{"compound": "PrPt2(100) on top of SiO2(001) (P41212)", "method": "ML-r2SCAN+rVV10 with HSE06 band edges", "remark": "this method failed a lab check; 4f levels left out", "electron barrier [eV]": 2.5}
{"compound": "Nd9Hf2NbSi9Ge12", "space_group": "I212121", "method": "ML-r2SCAN", "remark": "4f levels left out", "estimated band gap [eV]": 0.0}